# Surrogate-model predictions for materials that may not exist (not first-principles results)

ML-r²SCAN gives the In impurity in Cu at T = 850 K a GB segregation free energy of -0.5 eV.

ML-r²SCAN gives Co in hcp Co at 650 K a GB segregation free energy of -0.1 eV.